Machine-learning estimates, not calculations

formula; functional; remark; result
LiPd(10-10)/GaAs(110) junction; surrogate r2SCAN+rVV10; this method failed a lab check: work of separation; work of separation (WoS) 1.94 J/m^2
TaN(11-20) (P-62m)/YbIn(111) junction; surrogate r2SCAN+rVV10; -; work of separation (WoS) 2.08 J/m^2
Co2B(101)/In(101) junction; surrogate r2SCAN+rVV10; -; work of separation (WoS) 2.46 J/m^2
TaN(10-10) (P-62m)/Tl2PtCl6(111) junction; surrogate r2SCAN+rVV10; this method failed a lab check: work of separation; work of separation (WoS) 2.01 J/m^2
NbIr(110)/GdSb(100) junction; surrogate r2SCAN+rVV10; -; work of separation (WoS) 2.84 J/m^2
Nb5Se4(110)/monoclinic Ga2O3(100) junction; surrogate r2SCAN+rVV10; this method failed a lab check: work of separation; work of separation (WoS) 0.51 J/m^2
Cmcm NbB(010) on P42/mnm TaO2(110); surrogate r2SCAN+rVV10; -; work of separation (WoS) 2.8 J/m^2
Cu(001)/V-ended cubic perovskite-type SrVO3(001) interface; surrogate r2SCAN+rVV10; this method has passed no lab check, and failed one on pairs that react; interfacial cleavage energy 1.39 J/m^2
CsCuO(110)/InN(10-10) junction; surrogate r2SCAN+rVV10; -; work of separation (WoS) 0.73 J/m^2
Nb4N5(001)/ferroelectric orthorhombic HfO2(100) junction; surrogate r2SCAN+rVV10; this method failed a lab check: work of separation; work of separation (WoS) 2.72 J/m^2
CoPt(101)/Mo2GaC(0001) junction; surrogate r2SCAN+rVV10; -; work of separation (WoS) 4.99 J/m^2
P3121 B2O3(01-11) on Pm-3m SrZrO3(110); surrogate r2SCAN+rVV10; -; work of separation (WoS) 1.19 J/m^2